Estimates, from a fitted model

Table. ML-estimated static dielectric constant ε_s.
Ca₄HoGa₃O₁₀, 12.2
P₀.₄As₁.₆Fe₂Se₂O₁₁, 10.0
InScO₃, 13.9
Na₁.₇₅Ag₀.₂₅MoO₄ (#227), 7.4
B₀.₀₆C₀.₉₄, 6.3
Ba₀.₂Ca₀.₈F₂, 7.6
SrMg0.03Zn0.97As2O7, 9.5
Nd₄FeSe₆O, 20.3
K₀.₄₈Cs₀.₅₂Cl, 5.8
TiPtO₄, 25.4
Cu₀.₇₄Zn₀.₂₆SeO₃ (#62), 8.8
CrCoSeO6, 10.0
K₂Zn₂Mo₃O₁₂, 7.0
HAgMoS4, 9.9
Sr₀.₉Ca₀.₁Cl₂, 7.4
GaAs₁₂O₅, 12.2
Ba2HoSbLa0.0045Fe0.0135O6.036, 19.0
Sr₄YB₃O₁₀, 10.5
SmIBr, 8.5
Pr0.2Ca0.8NiO3, 18.2
CaTa₂O₃(PO₄)₂ (#15), 19.3
Cu₄PrB₃O₁₀ (#8), 9.1
K₁₄Cr₂P₈O, 10.6
Ba2Ce0.018Dy0.5Ho0.5NbO6.036, 40.1
PrFeSe₃, 22.7
Ce₂GeSeO₄ (#57), 15.9
LaTbO3, 27.8
Sr5Y3BrO9, 16.5
Ca₃Ga₂Ge₄O₁₄, 11.1
R-3c Ba3LaRhO6, 18.6
B₁₀Pb₆S₂₁, 19.8
Rb₄Ag₂Sn₂Se₂O₁₁, 9.3